# Output of a DFT surrogate for possibly hypothetical materials

ML-HSE06 gives the (100) surface of Cu2ZnSiTe4 [I-42m] (from the bulk band edges) an E<sub>vac</sub> − E<sub>CBM</sub> of 4.1 eV.

ML-r²SCAN+U gives NaDyNiMoO<sub>6</sub>(100) surface [P2<sub>1</sub>, monoclinic] (from the bulk band edges) (remark: 4f levels left out) an E<sub>vac</sub> − E<sub>CBM</sub> of 3.8 eV.

ML-r2SCAN gives KAuH<sub>2</sub>F<sub>8</sub>(113) surface [C2/m, monoclinic] (from the bulk band edges) an E<sub>vac</sub> − E<sub>CBM</sub> of 6.7 eV.

ML-HSE06 predicts that Pb<sub>2</sub>ZrO<sub>6</sub>(010) surface [Pbcn, orthorhombic] (from the bulk band edges) has an E<sub>vac</sub> − E<sub>CBM</sub> of 5.8 eV.

ML-HSE06 predicts that SrYAgS<sub>3</sub>(010) surface [Cmcm, orthorhombic] (from the bulk band edges) has an E<sub>vac</sub> − E<sub>CBM</sub> of 1.2 eV.

ML-HSE06 gives Cu<sub>2</sub>(VO<sub>4</sub>)Cl(100) surface [P2<sub>1</sub>/m, monoclinic] (from the bulk band edges) an E<sub>vac</sub> − E<sub>CBM</sub> of 5.5 eV.

ML-r²SCAN+rVV10 predicts that the (311) surface of AlGa3Sb4 [P222] (from the bulk band edges) has an E<sub>vac</sub> − E<sub>CBM</sub> of 4.0 eV.

ML-HSE06 gives CoPF<sub>6</sub>(01-12) surface [R-3, rhombohedral] (from the bulk band edges) an E<sub>vac</sub> − E<sub>CBM</sub> of 4.3 eV.

ML-HSE06 predicts that the (111) surface of Ba6ZrO8 [Fm-3m] (from the bulk band edges) has an E<sub>vac</sub> − E<sub>CBM</sub> of -0.8 eV.

ML-HSE06 predicts that the (100) surface of TlSnPO4 [Pna21] (from the bulk band edges) has an E<sub>vac</sub> − E<sub>CBM</sub> of 2.3 eV.

ML-HSE06 gives BaFeOS(100) surface [Cmcm, orthorhombic] (from the bulk band edges) an E<sub>vac</sub> − E<sub>CBM</sub> of 1.6 eV.

ML-r²SCAN+rVV10 gives BaSbO<sub>2</sub>F(012) surface [P-1, triclinic] (from the bulk band edges) an E<sub>vac</sub> − E<sub>CBM</sub> of 1.8 eV.

ML-r2SCAN predicts that LaCrSe<sub>3</sub>(103) surface [Pnma, orthorhombic] (from the bulk band edges) has an E<sub>vac</sub> − E<sub>CBM</sub> of 4.8 eV.

ML-HSE06 gives the (100) surface of ZnSiP2 [P-4m2] (from the bulk band edges) an E<sub>vac</sub> − E<sub>CBM</sub> of 4.2 eV.

ML-HSE06 gives ErGa<sub>6</sub>Ge<sub>3</sub>RuO<sub>19</sub>(100) surface [Fmm2, orthorhombic] (from the bulk band edges) (remark: 4f levels left out) an E<sub>vac</sub> − E<sub>CBM</sub> of 5.9 eV.

ML-r2SCAN predicts that BaGe<sub>7</sub>N<sub>10</sub>(11-2) surface [Pc, monoclinic] (from the bulk band edges) has an E<sub>vac</sub> − E<sub>CBM</sub> of 2.9 eV.

ML-r2SCAN predicts that strontium magnesium fluoride(01-12) surface [R-3m, rhombohedral] (from the bulk band edges) has an E<sub>vac</sub> − E<sub>CBM</sub> of 0.7 eV.

ML-HSE06 predicts that the (100) surface of Sr2YSbO6 [Fm-3m] (from the bulk band edges) has an E<sub>vac</sub> − E<sub>CBM</sub> of 0.1 eV.

ML-HSE06 gives the (10-11) surface of La3AgSiSe7 [P63] (from the bulk band edges) an E<sub>vac</sub> − E<sub>CBM</sub> of 3.0 eV.

ML-r2SCAN predicts that zinc silicon arsenide(012) surface [I2<sub>1</sub>2<sub>1</sub>2<sub>1</sub>, orthorhombic] (from the bulk band edges) has an E<sub>vac</sub> − E<sub>CBM</sub> of 3.8 eV.

ML-HSE06 predicts that tungsten sulfoselenide(0001) surface [P-6m2, hexagonal] (from the bulk band edges) has an E<sub>vac</sub> − E<sub>CBM</sub> of 4.3 eV.

ML-HSE06 predicts that the (20-1) surface of Ca4SeS3 [C2/m] (from the bulk band edges) has an E<sub>vac</sub> − E<sub>CBM</sub> of 2.2 eV.

ML-r²SCAN+rVV10 gives the (11-1) surface of SrSiS3 [C2/m] (from the bulk band edges) an E<sub>vac</sub> − E<sub>CBM</sub> of 3.0 eV.

ML-r²SCAN+rVV10 predicts that Bi(P<sub>2</sub>S<sub>6</sub>)<sub>2</sub>(112) surface [I4<sub>1</sub>/a, tetragonal] (from the bulk band edges) has an E<sub>vac</sub> − E<sub>CBM</sub> of 4.9 eV.